At the ML-r2SCAN on a learned potential's paths level, Sc vacancy (Vac(Sc)) diffusion in O11Sc4V2 (space group P-1) (ion charge: 2, path: the easiest) shows a migration energy barrier of 1.75 eV. At the ML-r2SCAN meta-GGA level, Ho2S4Sr (space group Pnma) shows a hole mass of 0.91 m_0. According to ML-r2SCAN+rVV10 with HSE06 band edges, RuAl(110) on BeAl2O4(101) (olivine structure) has an n-type Schottky barrier of 4.51 eV. According to ML-r2SCAN+rVV10, MoSi2N4 monolayer on a 1T-TaS2 electrode has an unrelaxed W_sep of 0.31 J m-2. According to ML-r2SCAN with HSE06 band edges, the Hf5Si3–AlN(10-10) interface (remark: this method failed a lab check) has an n-type Schottky barrier of 2.38 eV. According to ML-RPBE, the MgMo2O4 (100) surface (space group I-4m2) has an O adsorption energy (RPBE) of -0.97 eV. According to ML-HSE06+SOC, the AlAs–GaAs1−xPx (x = 0.4375) heterointerface, coherently strained to (001)-oriented GaAs (remark: this method failed a lab check) has a conduction band discontinuity ΔE_c (positive if higher in GaAs0.5625P0.4375) of 0.17 eV. At the ML-r2SCAN with HSE06's shift level, melt-quenched amorphous ZnO–Y2O3 (94.2 mol% ZnO, 5.8 mol% Y2O3) (remark: a learned potential made the glass; this method failed a lab check) shows a predicted E_Tauc of 2.41 eV. At the ML-r2SCAN meta-GGA level, amorphous Al2O3 with a Ta3Ru metal gate (remark: a learned potential made the glass; this method failed a lab check) shows an EWF of 3.91 eV. According to ML-r2SCAN with HSE06 band edges, As(S) in AgInS5Zn3 (space group P1) (at the defect's most favorable μ limit) (remark: further charges may be stable) has a formation energy for E_F in the middle of the band gap of 1.16 eV. At the ML-r2SCAN+rVV10 level, Cs2HIO (space group P21/m) shows a bulk modulus B_0 of 14.4 GPa. At the ML-HSE06 hybrid DFT level, Mg(Na) in disodium selenide (Na2Se) (space group Fm-3m) (remark: further charges may be stable) shows a charge-state transition level (+/0) referenced to the VBM of 2.97 eV. At the ML-r2SCAN meta-GGA level, Ba2CdCeS5 (space group Cmc21) shows an electronic contribution to the dielectric constant from r2SCAN of 5.98. At the ML-HSE06+SOC level, the In0.6875Ga0.3125As0.6875P0.3125–InxAl1−xP (x = 0.5) heterointerface, coherently strained to (001)-oriented InP (remark: this method failed a lab check) shows a valence band discontinuity ΔE_v (positive if higher in In0.6875Ga0.3125As0.6875P0.3125) of 0.43 eV. According to ML-HSE06 hybrid DFT, the O7Sb4 (001) surface (space group P-1) (from the bulk band edges) has an IP of 6.27 eV. According to ML-r2SCAN meta-GGA, Ba2CuMoO6 (space group P-1) (at 300 K) has a κ_L (isotopically pure) of 2.52 W m-1 K-1. According to ML-DFT (PBEsol), TlCu4O3 (space group P4/mmm) has a bulk modulus B_0 of 62 GPa. At the ML-r2SCAN meta-GGA level, amorphous SiO2 with a ZrRu metal gate (remark: a learned potential made the glass; this method failed a lab check) shows an EWF of 3.69 eV. According to ML-r2SCAN+U and HSE06, Ag2GaInO6 (space group P21/c) has an optical permittivity ε_opt of 6.91. According to ML-GW (G0W0 from r2SCAN), Ba2NbO6Sc (space group Fm-3m) has a predicted band gap of 4.65 eV. According to ML-HSE06 hybrid DFT, the CS4Sn2 (010) surface (space group P21/c) (from the bulk band edges) has an IP of 5.60 eV. According to ML-HSE06 with spin-orbit coupling where it matters, averaged at 300 K, over all directions, BiInS (space group Pnma) has an average hole effective mass (HSE06) of 0.44 m_0. According to ML-r2SCAN meta-GGA, the ErKP2S7 (011) surface (space group P21/c) (from the bulk band edges) (remark: 4f levels left out) has an IP of 6.04 eV. According to an ML model of the study of a defect (r2SCAN+rVV10, against HSE06's band edges), H(i) in Al7FeSb8 (space group Pmn21) (remark: further charges may be stable) has a defect formation enthalpy at mid-gap E_F under the growth conditions most favourable to the defect of 1.44 eV. At the ML-r2SCAN with HSE06 band edges level, Pt5Ga3 on 6H-SiC(000-1) (remark: this method failed a lab check) shows an n-type Schottky barrier of 0.89 eV. At the ML-r2SCAN with HSE06 band edges level, Ta(i) in HNO2Tl (space group Pnna) (at the defect's most favorable μ limit) (remark: further charges may be stable) shows a formation energy for E_F in the middle of the band gap of 6.09 eV. At the ML-r2SCAN meta-GGA level, Cu5GaSc6 (space group Cmmm) shows an unscreened plasma frequency of 3.88 eV. According to ML-r2SCAN meta-GGA, the AuCMn2 (10-12) surface (space group P63/mmc) has a surface energy of 1.58 J m-2. According to ML-HSE06 hybrid DFT, Ba3Cl8Pb (space group Pm) has a predicted band gap of 5.33 eV. According to ML-r2SCAN on a learned potential's paths, Ir vacancy (V(Ir)) diffusion in Ca3CuIr8 (space group R-3m) (path: the easiest) has a migration energy barrier of 1.92 eV. According to ML-r2SCAN meta-GGA, AgMg8Sc2Y9 (space group I4mm) has a formation energy per atom of -0.08 eV atom⁻¹. At the ML-r2SCAN meta-GGA level, Os2PSiZr (space group I4mm) shows a predicted band gap of 0.00 eV.